To the reader: each result here is what a machine-learned model estimates the named functional would give, not a calculation or measurement. Some random noise has been added.

The ML-HSE06 data give the defect binding energy (pair and separate parts all uncharged, positive means bound) for the C interstitial taken up by a vacancy left by a missing O atom in fluorite CeO2 as 2.59 eV.
Evaluating the relaxed separation work for Ti-ended Mn5Si3-type Ti5Si3(0001) coated with Nb(110), with H at 0.78 monolayer coverage at the boundary (remark: this method has passed no lab check, and failed one on pairs that react) with ML-r2SCAN+rVV10 gives about 2.6 J/m2.
Based on ML-HSE06, the pair binding energy (energy of the isolated neutral defects minus that of the neutral pair) for the first-neighbour pair formed by one Pd atom in place of a host Ge atom and an interstitial Nb atom in Ge is estimated at 1.48 eV.
The ML-HSE06 functional places the pair binding energy (neutral charge states, negative if unbound) for the nearest-neighbour configuration of substitutional O on the Si site and Sc substituting for Si in SiGe, ordered as zinc blende (the real alloy is random) at 1.7 eV.
ML-HSE06 pair stabilization energy (energy saved by combining two neutral defects into a neutral complex) for an extra Cr atom between lattice sites and the S-on-As substitution in adjacent positions in the AlAs lattice: about 0.5 eV.
The predicted relaxed work of separation (cost per unit area of detaching the film, with the impurity on the more favourable face) for TiN(001)/Mo2C(111) (ζ-Fe2N structure) with 1.4e15 atoms/cm² of Mn between film and substrate (remark: not checked against measurements), using ML-r2SCAN, is 3.7 J/m².
The ML-HSE06 prediction for the defect-pair binding energy (all species neutral, positive for attraction) of the nearest-neighbour pair of Ta substituting for Si and Ba on the Ge sublattice in SiGe, ordered as zinc blende (the real alloy is random) is 3.37 eV.
The ML-r2SCAN data give the segregation energy (energy change on moving the dopant from inside the semiconductor to its most stable interface site) for the amorphous TiO2/Si(001) heterointerface hosting an interstitial Cl atom (remark: an idealized interface; a learned potential made the glass) as -4.3 eV.
In the case of the interface between Cu(001) and B-ended TaB2(0001) (aluminium diboride structure) containing 7.6e14 atoms/cm² of S (remark: not checked against measurements), the separation energy per unit area (after relaxation, impurity kept on the side that minimizes the energy) from ML-r2SCAN is about 0.1 J/m2.
Result for the Ni interstitial at the Si(111) face beneath a layer of ErBi (relaxed from COD 1539423) (remark: an idealized interface), ML-r2SCAN level, segregation energy (negative when the best interface site is more stable than a site inside the semiconductor): -1.6 eV.
At the ML-r2SCAN level, the segregation energy (energy change on moving the dopant from inside the semiconductor to its most stable interface site) for the P-on-Ge substitution placed at the TaC (rock salt)-on-Ge(110) interface (remark: an idealized interface) is -1.61 eV.
Note that the ML-HSE06 neutral binding energy (referenced to the two isolated neutral defects, positive if pairing is favoured) for In2O3 with a single Al atom replacing In sitting right next to substitutional Zn on the In site is 0.4 eV.
